None of the values below was calculated or measured; each is a machine-learned estimate of what the named method would yield. Some random noise has been added.

The entry for Au at an interstitial site trapped by a cluster of one Te substituted next to a vacancy in Si (remark: all defects neutral) records the ML-predicted HSE06 interstitial trapping energy as about 5.15 eV.
The ML-predicted HSE06 result for the neutral complex binding energy of the 1NN complex of a single Ta interstitial with the O interstitial in SiGe, ordered as zinc blende (the real alloy is random) is 0.19 eV.
Method: ML-predicted HSE06; property: pair binding strength (energy by which the neutral pair lies below its separate neutral constituents); structure: the nearest-neighbour pair of a single Cu interstitial and H at a site normally held by Ge in SiGe, ordered as zinc blende (the real alloy is random); value: 3.56 eV.
The entry for a defect pair in SiGe (F-43m) with N at a site normally held by Ge next to substitutional Mg on the Si site records the ML-predicted HSE06 neutral-pair binding energy as 2.6 eV.
Entry for a pair of adjacent defects in SiGe, ordered as zinc blende (the real alloy is random) comprising substitutional N on the Ge site and the Hf interstitial: ML-predicted HSE06 neutral-pair binding energy = 2.7 eV.
If ML-predicted HSE06 is used for interstitial Ta next to substitutional Ru in Ge (remark: all defects neutral), the resulting binding energy is 2.4 eV.
The ML-predicted HSE06 prediction for the binding energy (cost of moving the two defects far apart, all species neutral) of Hf on a host lattice site and one Pd atom in place of a host Ge atom on neighbouring sites in Ge is about 1.1 eV.
Property: pair binding energy (neutral charge states, negative if unbound); system: the defect formed when a vacancy left by a missing Ge atom captures an interstitial Fe atom in SiGe, ordered as zinc blende (the real alloy is random); ML-predicted HSE06 value: about 3.2 eV.
Note that the ML-predicted HSE06 neutral-pair binding energy for N at an interstitial site in the first coordination shell of vanadium substituting for Ge in SiGe is 3.3 eV.
What does ML-predicted HSE06 give for the stepwise interstitial binding energy of a cluster of one Te substituted next to a vacancy in Ge with one Mo atom in an interstitial position attached (remark: all defects neutral)? about 2.4 eV.
Note that the ML-predicted HSE06 binding energy (neutral pair relative to its separate neutral parts, positive if bound) for the first-neighbour pair formed by substitutional Ga on the Si site and interstitial Hf in SiGe is 1.4 eV.
Density functional theory with ML-predicted HSE06 puts the neutral-interstitial binding energy for a vacancy with one Te on neighbouring lattice sites in Si with an extra Na atom between lattice sites attached at 2.1 eV.
As for S on a host lattice site directly beside Pd at an interstitial site in germanium (remark: all defects neutral), the pairwise binding energy with ML-predicted HSE06 comes out at about 1.0 eV.
For a single Be4V defect in Ge after capturing an extra Fe atom between lattice sites (remark: all defects neutral), the incremental interstitial binding energy at the ML-predicted HSE06 level of theory is 1.8 eV.
The table lists the ML-predicted HSE06 sequential binding energy (energy with which the preformed neutral cluster holds one further neutral interstitial) for a single ZnV defect in silicon after capturing the Ta_i defect as 3.1 eV.
